Neural-network predictions.

With ML-r2SCAN meta-GGA, we obtain for F and Pt on each other's sites in MgPtF6 (Fm-3m) (charge: 0) a defect formation energy E_form of a closely spaced antisite pair of 9.16 eV.